Formula, Space group, System, Method, Remark, Result
amorphous Sb16Ge10Te74, -, -, ML-r²SCAN+rVV10, a learned potential made the glass, formation energy relative to the pure elements 0.06 eV/atom
bcc Li (111) on top of hexagonal perovskite Ba₅Nb₄O₁₅ (0001), -, -, ML-r²SCAN+rVV10, this method failed a lab check, work of separation per unit area 1.40 J/m^2
Ge in Cu at 900 K, -, -, ML-r²SCAN, -, Gibbs free energy of grain boundary segregation -0.37 eV
"Zr₃Mg/amorphous ZrO₂ stack, interfacial oxygen 7 nm⁻²", -, -, ML-r²SCAN, a learned potential made the glass, rigid work of separation 3.23 J/m^2
Sr₂Pd₃Au₄Al, "P4̄m2, no. 115", -, ML-r²SCAN, -, Drude plasma frequency 4.17 eV
Sn₃GeTe₄, "P1, no. 1", P-on-Te substitution (P_Te), ML-HSE06, further charges may be stable, charge-state transition level (-/0) referenced to the VBM 0.00 eV
amorphous Ge35Ag10Te22S33, -, -, ML-r²SCAN, a learned potential made the glass, εs 18.8
glassy GeAsS (atomic ratio Ge:As:S = 44:29:27), -, -, ML-r²SCAN, a learned potential made the glass, εs 19.4
RhPb on diamond(110), -, -, ML-r²SCAN with HSE06 band edges, this method failed a lab check, electron injection barrier 4.09 eV
Ti5WPd4, P4/mmm, -, ML-r²SCAN, -, predicted band gap 0.00 eV
melt-quenched amorphous CoZr (atomic ratio Co:Zr = 74:26), -, -, ML-r²SCAN, a learned potential made the glass, formation energy relative to the pure elements -0.06 eV/atom
Pd5Ag2Al, Pbam, -, ML-r²SCAN, -, bulk modulus B 155 GPa